Machine-learning estimates, not calculations

formula & functional & work of separation [J/m²] \\
\hline
VB$_2$(10$\bar{1}$1) (P6/mmm) deposited on MoP(0001) (P$\bar{6}$m2) & ML-predicted r²SCAN+rVV10 & 5.28 \\
Cu(110) (Fm$\bar{3}$m) deposited on MgB$_2$(10$\bar{1}$0) (P6/mmm) & ML-predicted r²SCAN+rVV10 & 4.02 \\
SnF$_4$(001) (I4/mmm) deposited on Na$_3$OCl(100) (Pm$\bar{3}$m) & ML-predicted r²SCAN+rVV10 & 0.66 \\
CdCl$_2$(0001) (R$\bar{3}$m) deposited on TeO$_2$(110) (P4$_1$2$_1$2) & ML-predicted r²SCAN+rVV10 & 0.2 \\